These calculated values have been blurred a little, so none is exact

α-Al2O3, Si substituting for Al in the first coordination shell of Cl at a site normally held by O
functional: approximate HSE06
remark: some electrons of Si_Al(-2) may be the host's own
complex binding energy for total charge -1: 2.23 eV

4H-SiC, nearest-neighbor pair of an oxygen interstitial and a silicon vacancy
functional: approximate HSE06
remark: v_Si–O_i(0) can rearrange into a lower defect; v_Si–O_i can rearrange into a lower defect
location of ε(+1/0) above the valence band edge: 1.04 eV

zinc-blende GaP, nearest-neighbor pair of a silicon atom occupying a gallium site and oxygen on the phosphorus site
functional: approximate HSE06
transition level above valence band (+2/0): 0.75 eV

monoclinic HfO2 [P21/c], Y-on-Hf substitution as a nearest neighbour of substitutional La on the Hf site
functional: approximate HSE06
remark: the host may rearrange around La_Hf–Y_Hf(0)
binding energy in the neutral charge state: 1.63 eV

sinoite (Si2N2O), one B atom in place of a host Si atom adjacent to a single N vacancy
functional: approximate HSE06
remark: B_Si–v_N can rearrange into a lower defect; v_N(0) can rearrange into a lower defect; v_N can rearrange into a lower defect
neutral complex dissociation energy: 4.82 eV

diamond cubic Si [Fd-3m], B occupying one Si site and substitutional As on the Si site side by side
functional: approximate HSE06
binding energy of the 0 complex: 0.52 eV

InGaZnO4 [P2/m], Al on the Zn sublattice next to Si on the Ga sublattice, an ordered alloy
functional: approximate HSE06
binding energy with the Fermi level at the conduction band's bottom: -0.27 eV

Hf0.5Zr0.5O2 in hafnia's polar orthorhombic form, with Hf and Zr in alternate (001) planes, nearest-neighbour configuration of a single W atom replacing Hf and Ga at a site normally held by Hf
functional: approximate HSE06
remark: a level of Ga_Hf–W_Hf may be missing
complex binding energy for total charge 0: 0.36 eV

cubic In2O3, complex of F on the O site and the In vacancy
functional: approximate HSE06
remark: the host may rearrange around F_O–v_In(+1)
equilibrium binding energy at mid-gap: 0.96 eV

ZrO2 [P21/c], substitutional Hf on the Zr sublattice diffusing with a Zr vacancy in the -4 charge state, monoclinic
functional: approximate r2SCAN
migration barrier (along [0 0 1]): 2.77 eV

β-Ga2O3, vacancy of Ga next to a vacancy of O
functional: approximate HSE06
remark: a lower state of v_Ga–v_O(+2) may be missing; v_Ga–v_O can rearrange into a lower defect; v_Ga(+2) can rearrange into a lower defect; the host may rearrange around v_Ga(+2); v_Ga can rearrange into a lower defect
binding energy when E_F lies at the host's own trapped hole's level: 0.66 eV

bixbyite Sc2O3, single F atom replacing O with N at a site normally held by O as its nearest neighbour
functional: approximate HSE06
binding energy of the complex formed via F_O(+1) + N_O(-1) → F_O–N_O(0): 0.42 eV

La2O3, interstitially diffusing N, q = +3, hexagonal
functional: approximate r2SCAN
kinetic barrier to long-range diffusion (within the (0 0 1) plane): 0.24 eV

zinc-blende GaAs [F-43m], complex of an extra H atom between lattice sites and a vacancy on the As sublattice at nearest-neighbour separation
functional: approximate HSE06
remark: v_As–H_i can rearrange into a lower defect; v_As can rearrange into a lower defect
binding energy, neutral complex from neutral partners: 2.78 eV

wurtzite GaN, O replacing a N atom paired with the N vacancy
functional: approximate HSE06
transition level above valence band (+1/0): 2.66 eV

rock-salt MgO, F occupying one O site as a nearest neighbour of a single Sc atom replacing Mg
functional: approximate HSE06
+1/0 level relative to the VBM: 6.29 eV

YOF [R-3m], vacancy-mediated Zr diffusion, rhombohedral, on Y's site, paired with a vacancy of Y, charge -2
functional: approximate HSE06
remark: In r2SCAN the search met a form with two or more host atoms on other elements' sites, 3.0 eV under the path's top
migration barrier (within the (0 0 1) plane): 2.76 eV

h-BN [P63/mmc], C on the B sublattice immediately neighbouring one C atom in place of a host N atom
functional: approximate HSE06
(0/-1) level measured from the valence band maximum: 5.12 eV

low quartz (SiO2), O interstitial adjacent to one Ge atom in place of a host Si atom
functional: approximate HSE06
transition level above valence band (-1/-2): 4.77 eV

CuAu-I ordered InGaAs2 [P-4m2], Be in place of one Ga atom paired with a vacancy on the In site, an ordered alloy
functional: approximate HSE06
remark: Be_Ga–v_In(0) can rearrange into a lower defect; the host may rearrange around Be_Ga–v_In(0); Be_Ga–v_In can rearrange into a lower defect; v_In can rearrange into a lower defect
binding energy in the neutral charge state: 0.21 eV

wurtzite AlN, nearest-neighbour configuration of interstitial H and C at a site normally held by N
functional: approximate HSE06
remark: C_N–H_i(+4) may not be converged
binding energy associated with C_N(+3) + H_i(+1) → C_N–H_i(+4): 0.36 eV

α-quartz GeO2 [P3121], F_O-Y_Ge complex
functional: approximate HSE06
+1/0 thermodynamic level below the CBM: 4.51 eV

bixbyite Y2O3, Al_Y-N_O complex
functional: approximate HSE06
energy gain upon Al_Y(0) + N_O(+3) → Al_Y–N_O(+3): 2.43 eV

TiC [Fm-3m], Co migration by the vacancy mechanism, rock-salt, on Ti's site, paired with a vacancy of Ti
functional: approximate r2SCAN
remark: The search reached its limit of time before it had tried every likely hop, so a lower path is likelier than usual; The C atoms round a vacancy of Ti can bond to each other in many ways, of which a search meets only some
hopping barrier for long-range diffusion (in all three dimensions): 6.43 eV